Output of a DFT surrogate for materials that may not exist (not first-principles results)

formula, symmetry, case, theory, remark, result
Hf2Ni2AlP, I-42d, -, ML-r²SCAN, -, electronic dielectric constant 20
K2TaAsO6(2 1 0) slab, "Fm-3m, no. 225", -, ML-r²SCAN, -, specific surface energy 0.8 J/m^2
Y2IrAu, "P2_1/m, no. 11", -, ML-r²SCAN, -, modulus of rigidity 32 GPa
CaO12, "P6/mmm, no. 191", -, ML-HSE, -, predicted band gap 0.4 eV
hexagonal Si3N4(11-20) with an olivine-type Ca2GeO4(100) overlayer, -, -, ML-r2SCAN+rVV10 with HSE06 band edges, -, valence-band offset (Ca2GeO4 minus Si3N4) -1.5 eV
"Fm-3m Au(110) on Pnnm FeP2(001), fit 3", -, -, ML-r2SCAN+rVV10 with HSE06 band edges, this method failed a lab check, n-SBH 0.8 eV
Ba3SrTi4O12, "Cmcm, no. 63", -, ML-r²SCAN, -, electronic dielectric constant 5.5
Rh-doped Al at 400 K, -, -, ML-r²SCAN, -, free energy of grain boundary segregation -0.5 eV
amorphous Ta91Fe9 oxide, -, -, ML-r²SCAN, a learned potential made the glass, total dielectric constant (electronic + ionic) 19
"HfO2 with a Cr3Ta metal gate, interfacial oxygen 2 nm⁻²", -, -, ML-r²SCAN, a learned potential made the glass; this method failed a lab check, effective workfunction Φ_eff 4.0 eV
Cr(110)/LiF(110) (rock salt structure), -, -, ML-r2SCAN+rVV10 with HSE06 band edges, -, n-SBH 5.2 eV
junction between AlGaSb (Al content 87.5%) and AlSb (substrate: InP(001)), -, -, ML-HSE06 with spin–orbit coupling, this method failed a lab check, conduction-band offset (AlSb minus Al0.875Ga0.125Sb) 0.0 eV
RuO2/AlN(000-1), -, -, ML-r2SCAN with HSE06 band edges, this method failed a lab check, n-SBH 4.1 eV
Pt4CuAuSn2, "Cmm2, no. 35", -, ML-r²SCAN, -, plasma energy ħω_p 5.4 eV
AuZn/InGaAs2(001), -, -, ML-r²SCAN, -, interface energy 0.6 J/m^2
cadmium selenide, "F-43m, no. 216", "Cd_i migration, ion charge: 2, path: the easiest", ML-HSE06 on a learned potential's paths, -, E_mig 0.5 eV